Estimates from a network trained on simulations for known or invented materials:

ML-SCAN run on Ca15P2Se7S13 in P212121 finished: estimated smallest direct gap = 1.99 eV